# Neural-network predictions

MoTc2P12 in C2/c; ML-r2SCAN meta-GGA; bulk modulus 161 GPa
nickel cobalt tin oxide NiCoSnO<sub>5</sub> in P2<sub>1</sub>, at 300 K; ML-r2SCAN meta-GGA; isotopically pure lattice thermal conductivity 12.6 W/(m K)
Sn<sub>9</sub>Ge<sub>3</sub>Se<sub>8</sub>S<sub>4</sub> in Pm-3m; ML-r2SCAN+rVV10; predicted band gap 0.00 eV
ZnAgAsS<sub>4</sub> in Pna2<sub>1</sub>; ML-r2SCAN meta-GGA; electronic permittivity 6.14